HfFe2S6 in No. 5
functional: ML-r2SCAN+rVV10
enthalpy of formation: -0.79 eV atom⁻¹

InGa2Se3S (132) surface in No. 9, from the bulk band edges
functional: ML-r²SCAN
ionisation energy: 6.07 eV

non-crystalline Se33As31Ge20Sb16
functional: ML-r2SCAN+D3
remark: a learned potential made the glass
predicted energy gap excluding band tails: 1.32 eV

GdSc4Fe5 in No. 83
functional: ML-r²SCAN
intraband plasma frequency: 2.95 eV

Cu5P in No. 189
functional: ML-r²SCAN
resistivity ρ at 300 K: 11.5 micro-ohm cm

interface between Zr3Nb and a-SiO2
functional: ML-r²SCAN
remark: a learned potential made the glass
unrelaxed interfacial separation energy per unit area: 3.11 J/m²

non-crystalline ZrO2-La2O3-SrO (molar ratio 64.7:17.6:17.6)
functional: ML-r2SCAN+rVV10
remark: a learned potential made the glass
elastic modulus (E): 99 GPa

GaHf6N3 in No. 11
functional: ML-r²SCAN
shear elastic modulus: 93 GPa

InGaSbP in R3m, (11-20) surface
functional: ML-r²SCAN
surface energy: 0.52 J/m²

scandium in No. 229, isolated Ag impurity
functional: ML-r²SCAN
heat of solution ΔH_sol from the pure element: -0.27 eV

Sr2MnO3 in No. 31, manganese–strontium anti-site defect pair, charge: 0
functional: ML-r²SCAN
site-exchange energy for two neighboring atoms: 2.75 eV

Sr3SnO4 in No. 31, point defect Na_i
functional: an ML model of the study of a defect (r2SCAN, against HSE06's band edges)
remark: further charges may be stable
ΔH_f of the defect at E_F = E_VBM + E_g/2 in its most favorable growth limit: 1.68 eV

FeNbO2F4 in No. 166
functional: ML-r2SCAN+U
B_0: 69 GPa

Cu4Ir (310) surface in No. 87
functional: ML-r²SCAN
surface energy: 1.80 J/m²

Cu9Se8 (010) surface in No. 1
functional: ML-RPBE
RPBE adsorption energy of O: 1.94 eV

Ti5C4N in No. 166, point defect V_N^0, μ_N at the N-rich limit
functional: ML-r²SCAN
formation energy: 2.79 eV